Machine-learning estimates (not first-principles results)

Compound; Symmetry; System; Method; Total energy change on exchanging the positions of two nearby atoms [eV]
monoclinic MgZrSi2O7; C2, No. 5; Mg_Zr–Zr_Mg double antisite, charge: 0; ML-DFT-r2SCAN; 1.09
orthorhombic TaIr2; Fmm2, No. 42; Ir_Ta–Ta_Ir double antisite, charge: 0; ML-DFT-r2SCAN; 1.99
triclinic Ti2InPdRu4; P-1, No. 2; In_Ti–Ti_In double antisite, charge: 0; ML-DFT-r2SCAN; 0.03
monoclinic SrTa2O6; C2/c, No. 15; Sr_Ta–Ta_Sr double antisite, charge: 0; ML-DFT-r2SCAN; 4.87
BaSc4O7; P1; Ba and Sc on each other's sites, charge: 0; ML-DFT-r2SCAN; 2.66
monoclinic AlCuAu4F16; P21/c, No. 14; Au_Cu–Cu_Au double antisite, charge: 0; ML-DFT-r2SCAN; 1.00
Ba2ZrO3; Immm; Zr and Ba on each other's sites, charge: 0; ML-DFT-r2SCAN; 3.75
tetragonal PbBi2O4; I4/mmm, No. 139; Bi_Pb–Pb_Bi double antisite, charge: 0; ML-DFT-r2SCAN; 0.00
tetragonal Cs3Be2Ge2P11; I-42d, No. 122; Be_Ge–Ge_Be double antisite, charge: 0; ML-DFT-r2SCAN; 1.00
trigonal CrWMn4; P-3m1, No. 164; Cr_W–W_Cr double antisite, charge: 0; ML-DFT-r2SCAN; -0.13
hexagonal Nb2SnC; P63/mmc, No. 194; Nb_Sn–Sn_Nb double antisite, charge: 0; ML-DFT-r2SCAN; 4.45
MgZr5Al3; P63/mcm; Zr and Al on each other's sites, charge: 0; ML-DFT-r2SCAN; 1.58